Surrogate-model predictions

Fd-3m ZrW2(110) on P63/mmc Zr(0001) was studied in ML-estimated r2SCAN+rVV10, where its work of separation equals 4.52 J/m².